Estimated by a model fitted to DFT

With ML-r2SCAN+rVV10, we obtain for the cubic Fe(110)/NaCl-type PaN(100) interface a work of separation per unit area of 4 J/m^2. With ML-r2SCAN+rVV10, we obtain for the TaN(11-20) [P-62m]/tetragonal KAgO(101) interface (remark: this method failed a lab check: work of separation) a work of separation per unit area of 0.5 J/m^2. Calculations on Fd-3m HfMo2(110) on Immm LiC(011) with ML-r2SCAN+rVV10 (remark: this method failed a lab check: work of separation) yield a work of separation per unit area of 2.2 J/m^2. With ML-r2SCAN+rVV10, we obtain for P4/mbm Mo3B2(110) on P4/mmm NbRu(101) a work of separation per unit area of 5.7 J/m^2.